# Machine-learning estimates (not simulated directly)

Calculations on La3O3P (C2/m, #12) with ML-r2SCAN meta-GGA yield an effective mass of electrons of 1.57 mₑ. Calculations on Li3LuO8P2 (P-1, #2) with ML-r2SCAN meta-GGA yield an effective mass of electrons of 0.57 mₑ. With ML-r2SCAN+rVV10, we obtain for BCsNaP2Rb (C2/m, #12) an effective mass of electrons of 0.90 mₑ. With ML-r2SCAN+rVV10, we obtain for YAsO4·2H2O (C2/c, #15) an effective mass of electrons of 0.52 mₑ. With ML-r2SCAN meta-GGA, we obtain for Cs2F3HMg (Immm, #71) an effective mass of electrons of 0.91 mₑ. With ML-r2SCAN+rVV10, we obtain for C10H6O4 (Fdd2, #43) an effective mass of electrons of 4.4 mₑ. With ML-r2SCAN+rVV10, we obtain for As3SbTe6 (R3m, #160) an effective mass of electrons of 0.175 mₑ. Calculations on Cl8Cs3Li3Sn (R-3m, #166) with ML-r2SCAN+rVV10 yield an effective mass of electrons of 0.96 mₑ. Calculations on Mg3SbTe3 (Pnnm, #58) with ML-r2SCAN meta-GGA yield an effective mass of electrons of 0.47 mₑ. Calculations on VOF3 (P212121) with ML-r2SCAN+U yield an effective mass of electrons of 12.8 mₑ. With ML-r2SCAN meta-GGA, we obtain for K2MoO3(SO4) (P-1) an effective mass of electrons of 18.9 mₑ. With ML-HSE06 with spin-orbit coupling where it matters, we obtain for F6Rb3Tl (I4/mmm, #139) an effective mass of electrons of 0.80 mₑ. Calculations on BeMg15P32SiSn15 (P-4, #81) with ML-r2SCAN meta-GGA yield an effective mass of electrons of 0.28 mₑ. With ML-r2SCAN+U+rVV10, we obtain for Cl4InMnNa (P21/m, #11) an effective mass of electrons of 1.27 mₑ. Calculations on Al2Cl2O8SrTe3 (Cmcm, #63) with ML-r2SCAN+U+rVV10 yield an effective mass of electrons of 1.13 mₑ. With ML-r2SCAN meta-GGA, we obtain for CdH4Rb2 (Pnma, #62) an effective mass of electrons of 0.71 mₑ.